Machine-learning estimates for materials that may not exist (not first-principles results):

According to ML-r²SCAN, Ni7Rh3Sb3Y3 [Fmm2, #42] has a bulk over shear modulus of 2.68. According to ML-r²SCAN, Pa6Al2CO [Fm-3m] has a bulk over shear modulus of 1.91.